## HfZrZn2In (Amm2), Zn migration by the interstitial mechanism, path: the easiest
ML-r2SCAN on a learned potential's paths results
activation energy for migration: 0.25 eV

## Ba3In2Sb4 (Pnnm), interstitial H
an ML model of the study of a defect (r2SCAN+rVV10, against HSE06's band edges) results
remark: further charges may be stable
defect formation energy E_f (E_F at midgap, most favorable chemical potentials): 1.17 eV